Properties predicted by machine learning for known or invented materials.

Calculations on the (10$\bar{1}$4) facet of Sn$_{2}$Ti$_{5}$C$_{3}$ (space group R$\bar{3}$m) with ML-RPBE yield a RPBE-calculated hydrogen adsorption energy ΔE_H* of -0.50 eV.
With an ML model of the study of adsorption in HSE06 (starting from r²SCAN's structures), we obtain for the (001) surface of SmTiO2N (space group P21) an E$_{ads}$ of H$_{2}$O (HSE06) of -0.91 eV.
Calculations on the (11-20) surface of MnW6Se8 (space group R-3) with ML-r2SCAN meta-GGA yield a r²SCAN ΔE$_{ads}$(C) of 3.27 eV.
With ML-RPBE, we obtain for the (211) surface of Pr3Pt4Mn4 (space group I-43m) a RPBE-calculated hydrogen adsorption energy ΔE_H* of -0.62 eV.
With ML-RPBE, we obtain for the (0001) facet of Pb$_{7}$Ca$_{8}$O$_{24}$ (space group P3m1) a RPBE-calculated hydrogen adsorption energy ΔE_H* of -2.00 eV.
With an ML model of the study of adsorption in HSE06 (starting from r²SCAN's structures), we obtain for the (100) facet of Cd$_{3}$Zr$_{2}$ (space group I4/mmm) an E$_{ads}$ of CO (HSE06) of -2.38 eV.
Calculations on the (100) facet of Nb$_{5}$Ti$_{5}$Si$_{6}$ (space group Amm2) with ML-r2SCAN meta-GGA yield a r²SCAN ΔE$_{ads}$(F) of -2.71 eV.
With ML-RPBE, we obtain for the (112) facet of Cu$_{2}$ThBaGe$_{2}$C$_{2}$ (space group P4mm) a CO adsorption energy (RPBE) of -1.02 eV.